Provenance: each value below was estimated by a machine-learned model emulating the named method, and none was calculated or measured. Some random noise has been added.

As for Pb(001)/Si-ended A15-type Mo3Si(110) with S at 2.5 atoms per nm² between film and substrate (remark: this method has passed no lab check, and failed one on pairs that react), the interfacial work of separation with surrogate r2SCAN+rVV10 comes out at 0.8 J/m2.
Q: What is the surrogate HSE06 binding energy (neutral pair relative to its separate neutral parts, positive if bound) for a defect pair in SiGe, ordered as zinc blende (the real alloy is random) with In at a site normally held by Si next to Cd at a site normally held by Si? A: 0.44 eV.
According to surrogate HSE06, the association energy (energy released on pairing, with all species neutral) for a complex of Hf at a site normally held by Ga and the Hf_Ga substitutional defect at nearest-neighbour separation in GaP (F-43m) equals 0.7 eV.
Surrogate r2SCAN predicts the interfacial dopant segregation energy for interstitial Li sitting between the amorphous In0.8Nb0.2O1.7 film and the Si(001) surface (remark: an idealized interface; a learned potential made the glass) to be -2.4 eV.
The predicted pairwise binding energy for monolayer MoTe2 containing substitutional Ni on the Te site and F on the Mo sublattice as nearest neighbours (remark: all defects neutral), using surrogate HSE06, is 2.9 eV.
For the Mo_i defect attached to the vacancy-dopant cluster C4V in Ge, the interstitial trapping energy (energy before capture minus energy after, neutral charge states throughout) expected from surrogate HSE06 is 3.9 eV.
With surrogate r2SCAN, the bulk-to-interface segregation energy for one Sn atom in place of a host Si atom located at the SiGe(001)/NiGe (MnP type) boundary (remark: an idealized interface) is -0.4 eV.
